Machine-learned estimates follow: all values approximate what the named method would give, and none is a calculation or measurement. Some random noise has been added.

Estimated neutral complex binding energy for a pair of adjacent defects in zinc-blende AlAs comprising the C_As substitutional defect and one Re atom in place of a host Al atom (estimated HSE06): 1.1 eV.
The entry for the B interstitial and Zr on the La sublattice in adjacent positions in the LaAlO3 (R-3c) lattice records the estimated HSE06 defect binding energy (pair and separate parts all uncharged, positive means bound) as about 2.72 eV.
In the case of the Ga-on-Zr substitution and Y substituting for Hf on neighbouring sites in Hf0.5Zr0.5O2 in hafnia's polar orthorhombic form, with Hf and Zr in alternate (001) planes (remark: all defects neutral), the pairwise binding energy from estimated HSE06 is 0.45 eV.
The predicted pairing energy (isolated neutral defects minus neutral pair, positive if bound) for bixbyite Sc2O3 containing the Cl_O substitutional defect and Nb at an interstitial site as nearest neighbours, using estimated HSE06, is -0.58 eV.
Going by estimated HSE06, the pairwise binding energy for the Na_Mg substitutional defect next to Co at an interstitial site in rock-salt MgO (remark: all defects neutral) should be 5.0 eV.
Estimated pairing energy (isolated neutral defects minus neutral pair, positive if bound) for an extra vanadium atom between lattice sites in the first coordination shell of the Fe interstitial in ZnTe (F-43m) (estimated HSE06): 2.8 eV.
The pair binding strength (energy by which the neutral pair lies below its separate neutral constituents) that estimated HSE06 assigns to interstitial Mo directly beside Ni at a site normally held by Ge in rutile GeO2 is about 5.87 eV.
Within the estimated HSE06 approximation, the neutral-pair binding energy (positive when the pair is more stable than its separate neutral parts) for Cu on the Sr sublattice and Ru at an interstitial site side by side in tetragonal SrTiO3 takes the value 4.0 eV.
Note on the defect formed when the W monovacancy captures a single H adatom in monolayer WSe2 (remark: all defects neutral): pair binding energy with estimated HSE06 is about 1.8 eV.
Method: estimated HSE06; property: binding energy (cost of moving the two defects far apart, all species neutral); structure: the nearest-neighbour pair of vanadium substituting for Zr and Cu at a site normally held by Si in zircon, ZrSiO4; value: 4.4 eV.
For the Sc_i defect captured by the O vacancy in hexagonal La2O3, the pair binding energy (energy of the isolated neutral defects minus that of the neutral pair) at the estimated HSE06 level of theory is 1.60 eV.
The binding energy that estimated HSE06 assigns to the nearest-neighbour pair of an interstitial O atom and substitutional As on the O site in wurtzite ZnO (remark: all defects neutral) is 1.56 eV.
Density functional theory with estimated HSE06 puts the defect binding energy (pair and separate parts all uncharged, positive means bound) for a pair of adjacent defects in Hf0.5Zr0.5O2 in hafnia's polar orthorhombic form, with Hf and Zr in alternate (001) planes comprising Ag occupying one Zr site and Sc substituting for Zr at about 0.4 eV.
For the nearest-neighbour configuration of the Sr monovacancy and one Ba atom in place of a host Ti atom in SrTiO3 (I4/mcm), estimated HSE06 gives the neutral-pair binding energy as 1.6 eV.
If estimated HSE06 is used for Sb at a site normally held by O with Ga at a site normally held by Si as its nearest neighbour in hafnon, HfSiO4, the resulting binding energy (drop in energy from two distant neutral defects to one neutral pair) is 2.7 eV.
